Estimated by a model fitted to DFT

{"formula": "monoclinic hafnia", "case": "Ta_Hf–W_Hf complex", "xc": "estimated HSE06", "association energy (positive means attraction) for Ta_Hf^{•} + W_Hf^{×} -> (Ta_Hf-W_Hf)^{•} [eV]": 0.06}
{"formula": "3C-silicon carbide", "case": "diffusion of the Lu_Si-V_Si complex, q = +1", "xc": "surrogate r²SCAN", "migration barrier [eV]": 6.21}
{"formula": "cubic indium(III) oxide", "case": "Mo_In–Te_O complex", "xc": "estimated HSE06", "association energy (positive means attraction) for Mo_In^{•••} + Te_O^{••••} -> (Mo_In-Te_O)^{•••••••} [eV]": -2.84}
{"formula": "zinc-blende SiGe", "sg": "F-43m", "case": "Cd_Ge–V_Ge complex, ordered alloy", "xc": "ML-estimated HSE06", "association energy (positive means attraction) for Cd_Ge′ + V_Ge^{×} -> (Cd_Ge-V_Ge)′ [eV]": 1.24}
{"formula": "alpha-gallium nitride", "case": "F_N–N_i complex", "xc": "ML-HSE06", "association energy (positive means attraction) for F_N^{••} + N_i^{×} -> (F_N-N_i)^{••} [eV]": 0.75}
{"formula": "2H-aluminum nitride", "case": "B_Al–Na_i complex", "xc": "estimated HSE06", "association energy (positive means attraction) for B_Al^{×} + Na_i^{•} -> (B_Al-Na_i)^{•} [eV]": 0.46}